Predictions of a model fitted to DFT for materials that may not exist (not simulated directly):

[ML-r2SCAN with HSE06 band edges] ErPt2 on AlN(000-1) (remark: this method failed a lab check; 4f levels left out): E_c − E_F at the interface = 1.87 eV